ML-r²SCAN+rVV10 gives amorphous Al<sub>0.34</sub>C<sub>0.17</sub>N<sub>0.38</sub>H<sub>0.11</sub> (ρ = 2.686 g/cm³) (remark: a learned potential made the glass) an energy of formation ΔE<sub>f</sub> of -1.01 eV atom⁻¹.
ML-r²SCAN+rVV10 gives bilayer NaSH (remark: this method failed a lab check) an ideal work of separation of 0.277 J/m2.
ML-DFT-r2SCAN gives HgKSF<sub>6</sub> (space group Pna2<sub>1</sub>, no. 33) a formation energy from the elements of -2.04 eV atom⁻¹.
ML-DFT-r2SCAN predicts that the (112) face of BGaSb<sub>2</sub> (space group P-4m2, no. 115) has an ionisation energy of 4.67 eV.
ML-DFT-r2SCAN predicts that boron in aluminum at 650 K has a ΔG<sub>seg</sub> (bulk → GB) of -0.80 eV.
ML-DFT-r2SCAN predicts that Zn<sub>6</sub>MnSc<sub>2</sub> (space group P-3m1, no. 164) has a Drude plasma frequency of 3.35 eV.
ML-r²SCAN+rVV10 predicts that the cubic ZnSe(110)/post-perovskite CaPtO<sub>3</sub>(110) interface (remark: this method failed a lab check) has a work of separation W<sub>sep</sub> of 1.44 J/m2.
ML-r²SCAN+rVV10 with HSE06 band edges gives the interface between Pd(111) and NaTaO<sub>3</sub>(010) an n-type Schottky barrier of 1.05 eV.
ML-r²SCAN with HSE06 band edges gives interstitial nitrogen (N<sub>i</sub>) in VSr<sub>2</sub>N<sub>3</sub> (space group Cmce, no. 64) (in the growth that favours it most) (remark: further charges may be stable) a formation energy (E<sub>F</sub> = E<sub>g</sub>/2) of 2.05 eV.
ML-r²SCAN+U+rVV10 gives HgRbCl<sub>3</sub> (space group P6<sub>3</sub>/mmc, no. 194) (at 300 K) a lattice thermal conductivity κ<sub>pure</sub> of isotopically pure material of 0.46 W/m·K.
ML-r²SCAN+rVV10 predicts that the (001) face of MgTlI<sub>3</sub> (space group Cmcm, no. 63) (from the bulk band edges) has an ionisation energy of 6.21 eV.
ML-r²SCAN+rVV10 gives amorphous Zr12S60K28 (remark: a learned potential made the glass) a mass density (ρ) of 3.00 g/cm^3.
ML-DFT-r2SCAN predicts that Al<sub>3</sub>HfSc<sub>5</sub> (space group P6<sub>3</sub>/mcm, no. 193) has a Drude plasma frequency of 2.36 eV.
an ML model of a dielectric-dependent hybrid+SOC gives the interface of β-Al<sub>1.25</sub>In<sub>0.5</sub>Ga<sub>0.25</sub>O<sub>3</sub> with β-Al<sub>0.75</sub>Ga<sub>1.25</sub>O<sub>3</sub>, (−201) orientation, at the in-plane lattice constant of β-Al<sub>0.5</sub>Ga<sub>1.5</sub>O<sub>3</sub> (remark: this method failed a lab check) an electron barrier from β-Al<sub>1.25</sub>In<sub>0.5</sub>Ga<sub>0.25</sub>O<sub>3</sub> into β-Al<sub>0.75</sub>Ga<sub>1.25</sub>O<sub>3</sub> of 0.02 eV.
ML-r²SCAN+rVV10 gives C5H12N2O (space group P21/c) an incompressibility of 13.5 GPa.
ML-r²SCAN+rVV10 predicts that Ba10Ni4O3 (space group I4/mmm) has a shear modulus G of 14.9 GPa.
ML-DFT-r2SCAN gives Sn on Al's site in Al2O3 (space group R-3c) (remark: further charges may be stable) a (+1/0) defect level above the top of the valence band of 5.79 eV.
ML-DFT-r2SCAN predicts that the (0001) face of Cu<sub>3</sub>Cs<sub>3</sub>P<sub>2</sub> (space group R-3m, no. 166) has an E<sub>surf</sub> of 0.21 J/m2.
ML-r²SCAN+U predicts that FeGeMoO<sub>6</sub> (space group P4<sub>2</sub>nm, no. 102) (at 300 K) has a lattice thermal conductivity κ<sub>pure</sub> of isotopically pure material of 14.3 W/m·K.
ML-DFT-r2SCAN predicts that SnSb<sub>4</sub>O<sub>12</sub> (space group P6<sub>3</sub>/mmc, no. 194) (at 300 K) has a lattice thermal conductivity κ<sub>pure</sub> of isotopically pure material of 15.7 W/m·K.
ML-r²SCAN+rVV10 gives the hexagonal Pd<sub>2</sub>Ge(11-21)/cubic C(100) interface (remark: this method failed a lab check) a work of separation W<sub>sep</sub> of 3.28 J/m2.
ML-r²SCAN+rVV10 predicts that the interface between Ru(0001) and TiSi-ended Ti<sub>5</sub>Si<sub>3</sub>(10−11) (remark: this method failed a lab check) has a work of separation W<sub>sep</sub> of 4.56 J/m2.
ML-DFT-r2SCAN gives the (110) face of Zr<sub>6</sub>O<sub>2</sub>N (space group Pnnm, no. 58) a work function φ of 3.18 eV.
ML-DFT-HSE06 predicts that Na2Y2HfSe6 (space group C2/m) has a predicted band-gap energy of 2.28 eV.
ML-DFT-HSE06 gives Ba2Ti4Cd2NO14 (space group Pmc21) a high-frequency dielectric constant ε<sub>∞</sub> of 4.46.
ML-DFT-r2SCAN gives AlN(000-1) covered by OsO<sub>2</sub> an interface energy of -3.15 J/m2.
ML-r²SCAN+rVV10 with HSE06 band edges predicts that the orthorhombic AlGaN<sub>2</sub>(100) [wurtzite (11-20)]/tetragonal AgAlS<sub>2</sub>(101) interface has a hole barrier from AlGaN<sub>2</sub> into AgAlS<sub>2</sub> of -0.71 eV.
ML-DFT-r2SCAN gives Bi<sub>2</sub>Sb<sub>5</sub>Ir<sub>7</sub>Se<sub>7</sub> (space group Pbca, no. 61) a CBM effective mass of 0.82 m₀.
ML-DFT-r2SCAN predicts that Ca<sub>2</sub>Sc<sub>2</sub>Al<sub>5</sub>Ge<sub>2</sub>Au<sub>6</sub> (space group Immm, no. 71) has a shear modulus G of 45.3 GPa.
ML-DFT-r2SCAN gives PbPdMo<sub>8</sub>FeCr<sub>10</sub> (space group Pmm2, no. 25) a shear modulus G of 87 GPa.
ML-DFT-HSE06 gives HgCaO<sub>2</sub> (space group R-3m, no. 166) a high-frequency dielectric constant ε<sub>∞</sub> of 3.64.
ML-DFT-HSE06 gives SrSn<sub>2</sub>(PO<sub>4</sub>)<sub>2</sub>·2H<sub>2</sub>O (space group C2/m, no. 12) a high-frequency dielectric constant ε<sub>∞</sub> of 3.11.